Estimates for ideal, clean interfaces

C15 NdMg₂(110)/hexagonal MoS₂(0001)
functional: surrogate r2SCAN+rVV10
remark: this method failed a lab check: work of separation
work of separation: 1.21 J/m²

tetragonal CuAl₂(211)/tetragonal TiAl(101)
functional: surrogate r2SCAN+rVV10
work of separation: 3.1 J/m²

face-centered cubic Ag(111)/tetragonal PrOI(001)
functional: surrogate r2SCAN+rVV10
remark: this method failed a lab check: work of separation
work of separation: 0.33 J/m²

bcc V(100)/cubic ZnS(110)
functional: surrogate r2SCAN+rVV10
remark: this method failed a lab check: work of separation
work of separation: 2.38 J/m²

hexagonal PdTe(0001)/orthorhombic Cs₂Se₃(110)
functional: surrogate r2SCAN+rVV10
remark: this method failed a lab check: work of separation
work of separation: 0.73 J/m²

Cmcm AgCuS(001) on F-43m AlP(111)A
functional: surrogate r2SCAN+rVV10
work of separation: 2.32 J/m²

CuAu(101) on a rhenium trioxide-structured ReO₃(110) substrate
functional: surrogate r2SCAN+rVV10
remark: this method has passed no lab check, and failed one on pairs that react
work of separation: 0.56 J/m²

trigonal MgBr₂(0001)/hexagonal Li₃As(101̄0)
functional: surrogate r2SCAN+rVV10
work of separation: 0.22 J/m²

Fm-3m Li2Te(111) on F-43m GaP(111)A
functional: surrogate r2SCAN+rVV10
work of separation: 0.62 J/m²

Fd-3m YNi2(110) on Pbam Ti9Se2(010)
functional: surrogate r2SCAN+rVV10
work of separation: 3.06 J/m²

P63/mmc WS2(0001) on Pnma CaTiO3(100)
functional: surrogate r2SCAN+rVV10
work of separation: 0.3 J/m²

bcc Mo(110)/orthorhombic K₂PtS₂(001)
functional: surrogate r2SCAN+rVV10
remark: this method failed a lab check: work of separation
work of separation: 0.38 J/m²